PtAuMg₄La₂ in Amm2, no. 38 | ML-DFT-r2SCAN | daylight transmittance of a 10 nm film: 23 %
Fe₂Pr₂Si₂C in C2/m, no. 12 | ML-DFT-r2SCAN | daylight transmittance of a 10 nm film: 29 %
Ag₄Sn₂In₃ in P-3m1, no. 164 | ML-DFT-r2SCAN | daylight transmittance of a 10 nm film: 17 %
MnCrGeC in P6₃mc, no. 186 | ML-DFT-r2SCAN | daylight transmittance of a 10 nm film: 20 %
GaAl₂Pt₅ in Pbam, no. 55 | ML-DFT-r2SCAN | daylight transmittance of a 10 nm film: 18 %
Ru₄Ga₁₁InCrZn₆ in P-3m1, no. 164 | ML-DFT-r2SCAN | daylight transmittance of a 10 nm film: 20 %
Ca3TiGa2Ni2Ge5 in Pnma | ML-DFT-r2SCAN | daylight transmittance of a 10 nm film: 25 %
RuIr₃Ni₃Fe₉Sc₂ in R-3, no. 148 | ML-DFT-r2SCAN | daylight transmittance of a 10 nm film: 17 %
NiCo₅Fe₂GaTi in I4/mmm, no. 139 | ML-DFT-r2SCAN | daylight transmittance of a 10 nm film: 15 %
SrSi₂Cu₂ in R-3m, no. 166 | ML-DFT-r2SCAN | daylight transmittance of a 10 nm film: 34 %
Ni₆SrAs₂ in P4/mmm, no. 123 | ML-DFT-r2SCAN | daylight transmittance of a 10 nm film: 33 %
GaScIrCa in Cmc2₁, no. 36 | ML-DFT-r2SCAN | daylight transmittance of a 10 nm film: 33 %